Estimates for ideal, clean interfaces

ML-r2SCAN+rVV10 predicts that a film of cubic HfW₂(111) on orthorhombic Mo₂C(010) has a W_sep of 5.54 J/m2.
ML-r2SCAN+rVV10 predicts that a film of fcc Th(100) on cubic RbBr(100) (remark: this method failed a lab check: work of separation) has a W_sep of 0.41 J/m2.
ML-r2SCAN+rVV10 predicts that a film of cubic ScB₁₂(110) on hexagonal Ta₂AlC(0001) has a W_sep of 5.02 J/m2.
ML-r2SCAN+rVV10 predicts that a film of orthorhombic Co₂Si(001) on tetragonal CsAuCl₃(001) (remark: this method failed a lab check: work of separation) has a W_sep of 0.43 J/m2.
ML-r2SCAN+rVV10 gives a film of PbFCl-type LaSF(001) on trigonal BaMg₂Sb₂(0001) a W_sep of 0.75 J/m2.
ML-r2SCAN+rVV10 predicts that a film of orthorhombic K₂S₃(110) on orthorhombic ZnSiN₂(100) has a W_sep of 0.69 J/m2.
ML-r2SCAN+rVV10 predicts that a film of half-Heusler YPtSb(100) on tetragonal AgLaOS(001) has a W_sep of 1.74 J/m2.
ML-r2SCAN+rVV10 predicts that a film of rhombohedral Pt₃Te₄(0001) on orthorhombic Na₂PtO₂(011) (remark: this method failed a lab check: work of separation) has a W_sep of 0.52 J/m2.
ML-r2SCAN+rVV10 predicts that I4/mcm CuAl2(110) on Pnma PtGe(101) has a W_sep of 2.64 J/m2.
ML-r2SCAN+rVV10 gives a film of cubic Ni₃Ge(100) on fcc Al(100) a W_sep of 5.13 J/m2.
ML-r2SCAN+rVV10 predicts that polar orthorhombic hafnia-structured ZrO₂(210) with a La(001) overlayer (remark: this method failed a lab check: a work of adhesion's change between two substrates) has a W_sep of 1.66 J/m2.
ML-r2SCAN+rVV10 predicts that Pm-3m PrB6(111) on P63/mmc Sc2O2S(0001) (remark: this method failed a lab check: work of separation) has a W_sep of 0.98 J/m2.
ML-r2SCAN+rVV10 predicts that a film of hcp Os(10-10) on fcc Au(111) has a W_sep of 3.19 J/m2.
ML-r2SCAN+rVV10 predicts that a film of D03 LaMg₃(110) on olivine-type BeAl₂O₄(100) (remark: this method failed a lab check: work of separation) has a W_sep of 2.07 J/m2.
ML-r2SCAN+rVV10 gives a film of tetragonal ZrAl₃(001) on tetragonal CdSnP₂(100) (remark: this method failed a lab check: work of separation) a W_sep of 1.75 J/m2.
ML-r2SCAN+rVV10 gives corundum-structured In₂O₃(01−12) with a Hf(0001) overlayer (remark: this method failed a lab check: a work of adhesion's change between two substrates) a W_sep of 4.94 J/m2.